Estimated by a model fitted to DFT

We ran surrogate HSE06 on the C-Br pair (C$_\text{i}$–Br$_\text{Si}$) in 4H-silicon carbide (remark: shallow levels aren't counted) and found that its (1-/0) defect level below the bottom of the conduction band is 0.72 eV.